Surrogate-model predictions (not first-principles results)

trigonal As6 Fe2 Ge6 Mo3 O5 S15 W8 in No. 143 by ML-r2SCAN+rVV10 → Tr(κL)/3 of the isotopically pure material at 300 K (BTE, r2SCAN functional) 22.9 W/m-K
monoclinic Br1 S1 Sc1 in No. 14, temperature: 300 by ML-r2SCAN+rVV10 → Tr(κL)/3 of the isotopically pure material at 300 K (BTE, r2SCAN functional) 2.75 W/m-K